Estimates for ideal, clean interfaces

[ML-predicted r2SCAN+rVV10] P4/mbm Nb3B2(110) on I4/mmm Ca4P2O(001) (remark: this method failed a lab check: work of separation): work of separation = 1.7 J/m²